Surrogate-model predictions

Formula  Space group  System  Functional  Remark  Result
monoclinic hafnia  P2₁/c, #14  (Nᵢ–In(Hf)) defect complex  ML-estimated DFT-HSE06  -  binding energy (positive if they attract) (between neutral defects) 2.53 eV
zircon-type hafnium orthosilicate  -  (Si(Hf)–Ge(Si)) defect complex  ML-DFT-HSE06  -  binding energy (positive if they attract) (Ge_Si(-2) + Si_Hf(-2) → Ge_Si–Si_Hf(-4)) -0.32 eV
zinc-blende AlAs  F-43m  Mo on Al's site next to interstitial Cr  ML-DFT-HSE06  shallow levels aren't counted  transition level above valence band (0/-1) 1.81 eV
ZrSiO4  I41/amd  Br on O's site next to interstitial Cr  ML-estimated DFT-HSE06  -  binding energy (positive if they attract) (Br_O(0) + Cr_i(0) → Br_O–Cr_i(0)) 1.02 eV
2H-tungsten diselenide  -  (La(W)–As(W)) defect complex  ML-predicted DFT-HSE06  shallow levels aren't counted  transition level above valence band (-1/-2) 1 eV
carbon (C)  Fd3̄m, #227  (Nᵢ–Mg(C)) defect complex  estimated DFT-HSE06  -  binding energy (positive if they attract) (Mg_C(0) + N_i(+1) → Mg_C–N_i(+1)) 4.59 eV
2H-molybdenum disulphide  -  (Ta(Mo)–Ta(Mo)) defect complex  surrogate DFT-HSE06  -  binding energy (positive if they attract) (Ta_Mo(-1) + Ta_Mo(-1) → Ta_Mo–Ta_Mo(-2)) -0.54 eV
wurtzite gallium(III) nitride  P6₃mc, #186  migration of the F interstitial, q=+1  estimated DFT-HSE06  -  migration barrier 2.25 eV
α-SnO  P4/nmm  S on O's site next to W on Sn's site  ML-DFT-HSE06  shallow levels aren't counted  transition level above valence band (+2/0) 0.46 eV
IGZO (InGaZnO₄)  P2/m, #10  (v(Ga)–Ga(Zn)) defect complex, ordered alloy structure  estimated DFT-HSE06  -  binding energy (positive if they attract) (Fermi level at mid-gap) 0.78 eV
4H-silicon carbide  P6₃mc, #186  (Sc(C)–O(C)) defect complex  ML-predicted DFT-HSE06  shallow levels aren't counted  transition level below conduction band (0/-1) 0.69 eV
zinc-blende ZnS  F4̄3m, #216  (Hᵢ–C(Zn)) defect complex  ML-DFT-HSE06  shallow levels aren't counted  transition level above valence band (+1/-1) 2.23 eV
alpha-aluminum oxide  R3̄c, #167  (Te(O)–Cl(O)) defect complex  ML-predicted DFT-HSE06  -  binding energy (positive if they attract) (between neutral defects) 0.63 eV
fluorite calcium fluoride  -  (Naᵢ–Crᵢ) defect complex  ML-DFT-HSE06  shallow levels aren't counted  transition level above valence band (0/-1) 9.43 eV
rhombohedral LAO  -  (Sc(Al)–Re(La)) defect complex  ML-DFT-HSE06  -  binding energy (positive if they attract) (Re_La(+3) + Sc_Al(0) → Re_La–Sc_Al(+3)) 0.26 eV
β-gallium(III) oxide  C2/m, #12  (Feᵢ–N(O)) defect complex  ML-estimated DFT-HSE06  -  binding energy (positive if they attract) (between neutral defects) 1.98 eV
rock-salt tantalum monocarbide  Fm3̄m, #225  vacancy-assisted diffusion of substitutional Zn on Ta sites  ML-estimated DFT-r2SCAN  -  migration barrier 4.22 eV
zinc-blende gallium antimonide  F4̄3m, #216  migration of the Ta interstitial, q=+2  ML-estimated DFT-r2SCAN  -  migration barrier 1.61 eV
zinc-blende ZnSe  F-43m  La on Zn's site next to Nb on Zn's site  surrogate DFT-HSE06  -  binding energy (positive if they attract) (La_Zn(+1) + Nb_Zn(-1) → La_Zn–Nb_Zn(0)) 0.49 eV
periclase (magnesia)  -  (Mgᵢ–Coᵢ) defect complex  surrogate DFT-HSE06  shallow levels aren't counted  transition level above valence band (0/-1) 6.29 eV
zinc-blende gallium(III) arsenide  -  (Si(Ga)–Li(Ga)) defect complex  ML-estimated DFT-HSE06  -  binding energy (positive if they attract) (Fermi level at the valence band's top) 0.34 eV
bixbyite indium(III) oxide  -  (S(O)–Cl(O)) defect complex  surrogate DFT-HSE06  -  binding energy (positive if they attract) (Cl_O(+1) + S_O(+2) → Cl_O–S_O(+3)) -0.38 eV
Si2N2O  Cmc21  Hf on Si's site next to interstitial Mn  ML-estimated DFT-HSE06  shallow levels aren't counted  transition level above valence band (+1/0) 3.79 eV
CuAu-I ordered In₀.₅Ga₀.₅As  P4̄m2, #115  (Sn(In)–N(As)) defect complex, ordered alloy structure  ML-estimated DFT-HSE06  -  binding energy (positive if they attract) (Fermi level at mid-gap) -0.16 eV
monoclinic zirconium dioxide  -  (Nb(Zr)–B(Zr)) defect complex  ML-DFT-HSE06  shallow levels aren't counted  transition level above valence band (-2/-3) 5.14 eV
rutile titania  -  (Beᵢ–Sb(Ti)) defect complex  ML-DFT-HSE06  -  binding energy (positive if they attract) (Sb_Ti(0) + Be_i(+1) → Sb_Ti–Be_i(+1)) 0.05 eV
alpha-quartz GeO2  P3121  Be on Ge's site next to Cd on Ge's site  ML-DFT-HSE06  shallow levels aren't counted  transition level below conduction band (+2/+1) 5.38 eV
A-lanthana  -  (Naᵢ–Li(La)) defect complex  estimated DFT-HSE06  -  binding energy (positive if they attract) (between neutral defects) 4.57 eV
diamond-cubic Ge  Fd-3m  C on Ge's site next to Sb on Ge's site  ML-estimated DFT-HSE06  -  binding energy (positive if they attract) (C_Ge(0) + Sb_Ge(+1) + 2 e⁻ → C_Ge–Sb_Ge(-1)) 0.13 eV
2H-tungsten disulphide  P6₃/mmc, #194  (Mnᵢ–Ge(W)) defect complex  ML-estimated DFT-HSE06  -  binding energy (positive if they attract) (Ge_W(-1) + Mn_i(+2) → Ge_W–Mn_i(+1)) 1.62 eV
wurtzite beryllia  P6₃mc, #186  (Cl(O)–As(O)) defect complex  estimated DFT-HSE06  shallow levels aren't counted  transition level above valence band (+4/+3) 0.17 eV
TaN  P-6m2  Sn migration by the vacancy mechanism, WC-type, on Ta's site, paired with a vacancy of Ta  estimated DFT-r2SCAN  -  migration barrier 3.54 eV